{"compound": "Zr3Co3Cu6AgSb3", "space_group": "Cmm2", "method": "ML-DFT-r2SCAN", "ρλ [×10⁻¹⁶ Ω m²]": 40.2}
{"compound": "Rh4SnCu", "space_group": "C2/m, monoclinic", "method": "ML-DFT-r2SCAN", "ρλ [×10⁻¹⁶ Ω m²]": 10.0}
{"compound": "Mg3ZnAg4", "space_group": "I4/mmm, tetragonal", "method": "ML-DFT-r2SCAN", "ρλ [×10⁻¹⁶ Ω m²]": 10.1}
{"compound": "V4Sn3Hg3Se13", "space_group": "P3_221, trigonal", "method": "ML-DFT-r2SCAN", "ρλ [×10⁻¹⁶ Ω m²]": 90}
{"compound": "Fe2Ru7Ni", "space_group": "C2/m, monoclinic", "method": "ML-DFT-r2SCAN", "ρλ [×10⁻¹⁶ Ω m²]": 12.3}
{"compound": "PtBaGa4", "space_group": "P21/m", "method": "ML-DFT-r2SCAN", "ρλ [×10⁻¹⁶ Ω m²]": 19.4}
{"compound": "Sc2MnPd4P3", "space_group": "P-4m2, tetragonal", "method": "ML-DFT-r2SCAN", "ρλ [×10⁻¹⁶ Ω m²]": 30.7}
{"compound": "Y2SiFe3", "space_group": "R-3m", "method": "ML-DFT-r2SCAN", "ρλ [×10⁻¹⁶ Ω m²]": 35.7}
{"compound": "Co2Zn2B", "space_group": "P4/mbm, tetragonal", "method": "ML-DFT-r2SCAN", "ρλ [×10⁻¹⁶ Ω m²]": 53.6}
{"compound": "CaIr2Al2", "space_group": "P4/mbm", "method": "ML-DFT-r2SCAN", "ρλ [×10⁻¹⁶ Ω m²]": 16.2}
{"compound": "Pd5Sn2S7", "space_group": "I-43m, cubic", "method": "ML-DFT-r2SCAN", "ρλ [×10⁻¹⁶ Ω m²]": 35.4}
{"compound": "La2FeNi6Zn9", "space_group": "P6/mmm, hexagonal", "method": "ML-DFT-r2SCAN", "ρλ [×10⁻¹⁶ Ω m²]": 18.3}